Learned estimates of DFT results for known or invented materials (not simulated directly).

Compound; Space group; Case; Functional; Result
Mn3WO6; R-3; at 300 K; ML-r2SCAN+U; heat capacity weighted anharmonic linewidth percent of frequency 6.05
orthorhombic SrGd₂BeO₅; Pna2₁, No. 33; -; ML-r2SCAN meta-GGA; lead of parallel spins over the best other order -2 meV per magnetic atom